{"compound": "WC₂Li", "space_group": "P3m1", "method": "ML-rev-vdW-DF2", "predicted electronic band gap [eV]": 0.00}
{"compound": "melt-quenched amorphous W-Ta-La (17 at.% Ta and 15 at.% La, balance W)", "method": "ML-DFT-r2SCAN", "remark": "a learned potential made the glass", "density (d) [g/cm³]": 14.71}